Machine-learning estimates, not calculations

ML-r2SCAN run on HfO2 (P21/c), Fe migration by the interstitial mechanism, monoclinic, charge +3 finished: activation energy for migration = 3.34 eV
surrogate HSE06 run on wurtzite GaN (P63mc), nearest-neighbour pair of the Ga interstitial and the Ga_i defect finished: binding energy for all-neutral constituents = 1.37 eV
ML-estimated HSE06 run on 4H-SiC, interstitial Mn atom and Ni at a site normally held by C side by side finished: fixed-charge binding energy (q = 0) = 2.09 eV
surrogate HSE06 run on hexagonal La2O3, Ti on the La sublattice in the first coordination shell of one Cu atom in an interstitial position finished: binding energy, neutral complex from neutral partners = 1.2 eV
ML-r2SCAN run on TiN (Fm-3m), Sc_N–V_N pair, rock-salt finished: migration barrier = 4.14 eV
ML-HSE06 run on diamond cubic Si (Fd-3m, No. 227), complex formed by chlorine at an interstitial site and vanadium at an interstitial site (remark: shallow levels aren't counted) finished: transition level above valence band (+1/0) = 0.73 eV
estimated HSE06 run on ZB GaAs, first-neighbour pair formed by Si substituting for As and Y at a site normally held by Ga finished: fixed-charge binding energy (q = 0) = 0.13 eV
ML-HSE06 hybrid DFT run on 2H-MoS2, complex formed by selenium at the sulfur position and a vanadium interstitial defect (remark: shallow levels aren't counted) finished: (+/0) level relative to the valence band maximum = 1.23 eV